Surrogate-model predictions

YCo5(10-10) on a Mo2C(010) substrate | surrogate r2SCAN+rVV10 | interfacial work of separation 4.5 J m⁻²
SrBi2Ta2O9(100) on a K3OI(100) substrate | surrogate r2SCAN+rVV10 | interfacial work of separation 2 J m⁻²
P-3m1 PtTe2(0001) on Pm-3m HoTl(111) | surrogate r2SCAN+rVV10 | interfacial work of separation 1.7 J m⁻²
HfSi2(010) on an Er2O2Se(01-11) substrate | surrogate r2SCAN+rVV10 (remark: this method failed a lab check: work of separation) | interfacial work of separation 1.8 J m⁻²
Ba(110) bonded to NaCl(001) (rock salt structure) | surrogate r2SCAN+rVV10 (remark: this method failed a lab check: a work of adhesion's change between two substrates) | interfacial work of separation 0.3 J m⁻²
Na(110) on a TaO2(100) substrate | surrogate r2SCAN+rVV10 | interfacial work of separation 1 J m⁻²
Sc2C(0001) on a Ni3B(010) substrate | surrogate r2SCAN+rVV10 | interfacial work of separation 4 J m⁻²
Pnma Sb2S3(101) on Ibam SiS2(010) | surrogate r2SCAN+rVV10 | interfacial work of separation 0.2 J m⁻²
P42/mnm SnO2(100) on P21/c Ca3WO6(010) | surrogate r2SCAN+rVV10 | interfacial work of separation 2.1 J m⁻²
Co2Si(100) on a La2SiO5(100) substrate | surrogate r2SCAN+rVV10 (remark: this method failed a lab check: work of separation) | interfacial work of separation 1.6 J m⁻²
Zr5Al3C(0001) on a cubic CdS(111)A substrate | surrogate r2SCAN+rVV10 (remark: this method failed a lab check: work of separation) | interfacial work of separation 2.2 J m⁻²
V3S(110) on a MnO(100) substrate | surrogate r2SCAN+rVV10 (remark: this method failed a lab check: work of separation) | interfacial work of separation 2.2 J m⁻²
Ti3O(0001) on a ZrRu(110) substrate | surrogate r2SCAN+rVV10 | interfacial work of separation 4.3 J m⁻²
Pd(111) on TiAl-ended Ti3AlN(001) (antiperovskite structure) | surrogate r2SCAN+rVV10 (remark: this method has passed no lab check, and failed one on pairs that react) | interfacial work of separation 4.6 J m⁻²
Ti2GaN(0001) on a MgCN2(01-12) substrate | surrogate r2SCAN+rVV10 (remark: this method failed a lab check: work of separation) | interfacial work of separation 1.6 J m⁻²
Pd(111) on B-ended HfB2(0001) (aluminium diboride structure) | surrogate r2SCAN+rVV10 (remark: this method has passed no lab check, and failed one on pairs that react) | interfacial work of separation 4.6 J m⁻²
P63mc CdSe(11-20) on R-3m BaNiF6(10-10) | surrogate r2SCAN+rVV10 | interfacial work of separation 0.5 J m⁻²
Zr3AlN(010) on a TaC(100) substrate | surrogate r2SCAN+rVV10 | interfacial work of separation 3.4 J m⁻²
P63/mmc Pm(0001) on P63/mmc LaSeF(0001) | surrogate r2SCAN+rVV10 (remark: this method failed a lab check: work of separation) | interfacial work of separation 1.5 J m⁻²
CoAl(110) on an YSi(010) substrate | surrogate r2SCAN+rVV10 | interfacial work of separation 2.5 J m⁻²
R-3m LaCuO2(01-12) on C2/m Y2Si2O7(010) | surrogate r2SCAN+rVV10 | interfacial work of separation 1.1 J m⁻²
Ca4Sb2O(001) on an Ag2O(100) substrate | surrogate r2SCAN+rVV10 | interfacial work of separation 2.2 J m⁻²
Ti3AlN(110) on a Ru(0001) substrate | surrogate r2SCAN+rVV10 | interfacial work of separation 5.1 J m⁻²
Ga4GeO8(20-1) on a MgTe(11-20) substrate | surrogate r2SCAN+rVV10 | interfacial work of separation 0.7 J m⁻²
Fm-3m Ag(110) on Fm-3m Co2MnGe(110) | surrogate r2SCAN+rVV10 | interfacial work of separation 2.5 J m⁻²
Rh(111) on a MgS(100) substrate | surrogate r2SCAN+rVV10 (remark: this method failed a lab check: work of separation) | interfacial work of separation 1.6 J m⁻²
Ru(0001) on a BaAg5(0001) substrate | surrogate r2SCAN+rVV10 | interfacial work of separation 2.7 J m⁻²
I4/mcm Cr5B3(101) on Pm-3m KMgH3(100) | surrogate r2SCAN+rVV10 (remark: this method failed a lab check: work of separation) | interfacial work of separation 1.2 J m⁻²
Ir2P(110) on a Rb2O(110) substrate | surrogate r2SCAN+rVV10 (remark: this method failed a lab check: work of separation) | interfacial work of separation 1.2 J m⁻²
PdCu3(100) on a RuS2(100) substrate | surrogate r2SCAN+rVV10 (remark: this method failed a lab check: work of separation) | interfacial work of separation 2 J m⁻²
PdGe(011) on an AgAuF4(100) substrate | surrogate r2SCAN+rVV10 (remark: this method failed a lab check: work of separation) | interfacial work of separation 1.7 J m⁻²
Fe3Si(110) on a Ti5Si4(001) substrate | surrogate r2SCAN+rVV10 | interfacial work of separation 3.2 J m⁻²